Estimates, from a fitted model

# ML-estimated formation enthalpy [eV atom⁻¹]
BaMgSn, -0.61
MgCa3As2O9, -2.69
ScBr3 [R-3], -1.99
SnF, -1.65
BaFe2S4, -1.11
NaK2ClO, -1.72
In0.9B0.1Br [Cmcm, No. 63], -0.68
Tb2Te3, -1.60